Surrogate-model predictions

At the estimated r²SCAN+rVV10 level, cesium fluoride (100) with an aluminum(100) overlayer (remark: this method failed a lab check: work of separation) shows an ideal work of separation of 0.25 J m-2.
At the estimated r²SCAN+rVV10 level, Y$_{4}$C$_{5}$(010) with a LaZn$_{5}$(10$\bar{1}$0) overlayer shows an ideal work of separation of 2.24 J m-2.
At the estimated r²SCAN+rVV10 level, Pd$_{3}$S(111) with a lanthanum monotelluride (100) overlayer shows an ideal work of separation of 2.37 J m-2.
At the estimated r²SCAN+rVV10 level, praseodymium aluminate (10$\bar{1}$4) with a NbRh$_{3}$(110) overlayer (remark: this method failed a lab check: work of separation) shows an ideal work of separation of 2.05 J m-2.
According to estimated r²SCAN+rVV10, V$_{3}$B$_{4}$(110) with a titanium carbide (100) overlayer has an ideal work of separation of 3.72 J m-2.
At the estimated r²SCAN+rVV10 level, palladium(100) with a tetrapalladium sulfide (001) overlayer shows an ideal work of separation of 3.24 J m-2.
According to estimated r²SCAN+rVV10, Ti$_{3}$O(0001) with a TiTc(110) overlayer has an ideal work of separation of 4.89 J m-2.
According to estimated r²SCAN+rVV10, potassium auride oxide (100) with a rubidium bromide (100) overlayer has an ideal work of separation of 0.3 J m-2.
At the estimated r²SCAN+rVV10 level, LaCu$_{2}$(10$\bar{1}$1) with a magnesium(0001) overlayer shows an ideal work of separation of 1.67 J m-2.
At the estimated r²SCAN+rVV10 level, zinc metatitanate (0001) with a nickel carbide (01$\bar{1}$2) overlayer (remark: this method failed a lab check: work of separation) shows an ideal work of separation of 2.37 J m-2.
According to estimated r²SCAN+rVV10, NbIr$_{3}$(111) with an YRh$_{2}$(111) overlayer has an ideal work of separation of 4.25 J m-2.
According to estimated r²SCAN+rVV10, I4/mmm Bi2O2Se(103) on P21/m Bi2In4S9(100) has an ideal work of separation of 0.48 J m-2.
According to estimated r²SCAN+rVV10, hexagonal boron nitride (0001) with a neodymium hexaboride (111) overlayer (remark: this method failed a lab check: work of separation) has an ideal work of separation of 0.33 J m-2.
At the estimated r²SCAN+rVV10 level, palladium(100) with a NbPd$_{3}$(112) overlayer shows an ideal work of separation of 4.21 J m-2.
At the estimated r²SCAN+rVV10 level, P4/nmm BaHI(001) on Fm-3m LaN(100) shows an ideal work of separation of 0.26 J m-2.
At the estimated r²SCAN+rVV10 level, I4/mmm WSi2(110) on Im-3m Ta(110) shows an ideal work of separation of 5.27 J m-2.